Estimates from a network trained on simulations for known or invented materials (not calculations)

compound  space group  theory  result
C7H11N3O4  P21  ML-r2SCAN+rVV10  CBM effective mass 8.1 m₀
CaTeO4  P2/c  ML-r2SCAN  CBM effective mass 0.52 m₀
La10In15Ge2Pd10Pt3  Amm2  ML-r2SCAN  bulk elastic modulus 87 GPa
ZrRuF6  P1  ML-HSE06  estimated band gap E_g 3.26 eV